a-Si<sub>0.15</sub>Sb<sub>0.06</sub>Te<sub>0.79</sub> by ML-HSE06 (remark: a learned potential made the glass) -> estimated gap without tail states 1.38 eV